Surrogate-model predictions for real and hypothetical materials:

MgGeP2 (space group I-42d), Se on P's site by ML-HSE06 (remark: further charges may be stable) → transition level above valence band (+1/0) 1.5 eV